Machine-learning estimates, not calculations

ML-DFT (r2SCAN) gives Ti interstitial migration in monoclinic ZrO2 in P2_1/c (charge state +3) a migration barrier of 2.46 eV.
surrogate DFT (r2SCAN) predicts that Ga-vacancy-assisted migration of Ga-site La in β-Ga2O3 in C2/m (charge state -3) has a migration barrier of 2.34 eV.
estimated hybrid DFT (HSE06) gives Al-vacancy-assisted migration of Al-site Re in θ-Al2O3 in C2/m (charge state -4) a migration barrier of 2.87 eV.
surrogate hybrid DFT (HSE06) predicts that Pt interstitial migration in zinc-blende GaP in F-43m (charge state 0) has a migration barrier of 0.7 eV.
ML-DFT (r2SCAN) predicts that W interstitial migration in diamond-cubic Si in Fd-3m (charge state +2) has a migration barrier of 1.81 eV.
estimated DFT (r2SCAN) gives S migration by the interstitial mechanism in HfZrO4 in Pc (ordered ferroelectric, charge 0) a migration barrier of 0.9 eV.
surrogate DFT (r2SCAN) gives Ga migration by the interstitial mechanism in LaAlO3 in R-3c (rhombohedral, charge +3) a migration barrier of 0.91 eV.
ML-predicted DFT (r2SCAN) gives Zn interstitial migration in wurtzite GaN in P6_3mc (charge state 0) a migration barrier of 0.77 eV.